A fitted model's guesses for materials that may not exist

With ML-DFT (r2SCAN), we obtain for hexagonal LaIn20Si3NiRh3 (P6_3/mmc) an optical reflectivity R at 550 nm of 69.4 %.

With ML-DFT (r2SCAN), we obtain for LaSnCo4N4 (P4/mmm) an optical reflectivity R at 550 nm of 45.4 %.

With ML-DFT (r2SCAN), we obtain for tetragonal Y2MnNiC (P4/mmm) an optical reflectivity R at 550 nm of 45.3 %.

With ML-DFT (r2SCAN), we obtain for cubic Ti3Ni20O6 (Fm-3m) an optical reflectivity R at 550 nm of 51.9 %.

Calculations on tetragonal HfRu4B4 (I4_1/acd) with ML-DFT (r2SCAN) yield an optical reflectivity R at 550 nm of 55.4 %.

With ML-DFT (r2SCAN), we obtain for orthorhombic Ti4Mn3Ir (Pmmm) an optical reflectivity R at 550 nm of 52.6 %.

Calculations on tetragonal BaAl2As2 (P4_2/nnm) with ML-r2SCAN+rVV10 yield an optical reflectivity R at 550 nm of 33.5 %.

Calculations on hexagonal Ta3Ti3ZnIrC4 (P6_3/mmc) with ML-DFT (r2SCAN) yield an optical reflectivity R at 550 nm of 52.6 %.

With ML-DFT (r2SCAN), we obtain for orthorhombic PdPtCu6 (Fmmm) an optical reflectivity R at 550 nm of 63.0 %.

With ML-DFT (r2SCAN), we obtain for tetragonal Nb7V4In6Cu4W3 (P4/mmm) an optical reflectivity R at 550 nm of 55.6 %.

Calculations on Sr5Ca15Zr16Bi3Sb (I4/mmm) with ML-DFT (r2SCAN) yield an optical reflectivity R at 550 nm of 48.6 %.

With ML-DFT (r2SCAN), we obtain for orthorhombic La6Pt5Sn (Cmmm) an optical reflectivity R at 550 nm of 49.2 %.

With ML-DFT (r2SCAN), we obtain for trigonal Ag2Cu (P-3m1) an optical reflectivity R at 550 nm of 86.3 %.

With ML-DFT (r2SCAN), we obtain for Ca9La3Yb4 (R-3m) an optical reflectivity R at 550 nm of 64.0 %.

With ML-DFT (r2SCAN), we obtain for hexagonal Mg3Rh2Pd (P6_3/m) an optical reflectivity R at 550 nm of 59.1 %.

With ML-DFT (r2SCAN), we obtain for tetragonal YIr2Ti4 (P4_2/mnm) an optical reflectivity R at 550 nm of 50.3 %.

Calculations on cubic Dy3TlCo (Pm-3m) with ML-DFT (r2SCAN) yield an optical reflectivity R at 550 nm of 49.2 %.

Calculations on Hf14MgSc7InPd15 (Cmcm) with ML-DFT (r2SCAN) yield an optical reflectivity R at 550 nm of 52.1 %.

With ML-DFT (r2SCAN), we obtain for cubic CoRh7 (Fm-3m) an optical reflectivity R at 550 nm of 79.2 %.

With ML-r2SCAN+rVV10, we obtain for trigonal ZnGeSe (P3m1) an optical reflectivity R at 550 nm of 37.7 %.

Calculations on orthorhombic Pr2Au5Al8Si2 (Cmmm) with ML-DFT (r2SCAN) yield an optical reflectivity R at 550 nm of 40.8 %.

With ML-DFT (r2SCAN), we obtain for trigonal KLa6PPt5Rh4 (P3m1) an optical reflectivity R at 550 nm of 48.2 %.

Calculations on tetragonal Y2AuBi5 (I4mm) with ML-r2SCAN+rVV10 yield an optical reflectivity R at 550 nm of 65.4 %.

Calculations on tetragonal Nb5Ge3 with ML-DFT (r2SCAN) yield an optical reflectivity R at 550 nm of 51.7 %.